Neural-network predictions:

Within ML-r²SCAN+U, the (001) surface of BaFeMo2O8 (C2/m) is found to have an ionisation energy of 3.12 eV. Within ML-r2SCAN meta-GGA, the (01-18) surface plane of barium aluminum tantalum oxide Ba2AlTaO6 (R-3m) is found to have an ionisation energy of 5.33 eV. Within ML-r2SCAN meta-GGA, the (001) surface plane of beryllium nickel niobium oxide Be2NiNb2O8 (C2/c) is found to have an ionisation energy of 6.94 eV. Within ML-r2SCAN meta-GGA, the (101) surface plane of potassium vanadium selenide K3VSe4 (Imma) is found to have an ionisation energy of 4.41 eV.